Estimated by a model fitted to DFT

formula, functional, remark, result
Ba2MgWO6(100) with a WSe2(0001) overlayer, ML-r2SCAN+rVV10, -, interface separation energy 0.49 J m⁻²
Be(0001)–rutile-structured ZnF2(100) interface, ML-r2SCAN+rVV10, "this method has passed no lab check, and failed one on pairs that react", work of interfacial separation per unit area 1.34 J m⁻²
hexagonal BN(0001) with an ErAs(100) overlayer, ML-r2SCAN+rVV10, this method failed a lab check: work of separation, interface separation energy 0.39 J m⁻²
SiO2(001) [P41212] with a MoB(001) overlayer, ML-r2SCAN+rVV10, this method failed a lab check: work of separation, interface separation energy 1.86 J m⁻²
R3m MoS2(0001) on P42/mnm GeO2(110), ML-r2SCAN+rVV10, -, interface separation energy 0.36 J m⁻²
P4/mcc TaTe4(110) on P4132 Mo3Al2C(110), ML-r2SCAN+rVV10, -, interface separation energy 1.7 J m⁻²
La(111)–scheelite-structured SrMoO4(112) interface, ML-r2SCAN+rVV10, this method failed a lab check: a work of adhesion's change between two substrates, work of interfacial separation per unit area 1.69 J m⁻²
Ru(0001)–FeSi-structured RhSi(001) interface, ML-r2SCAN+rVV10, "this method has passed no lab check, and failed one on pairs that react", work of interfacial separation per unit area 4.17 J m⁻²